Machine-learning estimates, not calculations

Within ML-predicted r²SCAN+rVV10, an ε-GaSe(0001)/BaO2H2(001) stack is found to have an ideal work of separation (W_sep) of 0.29 J m⁻².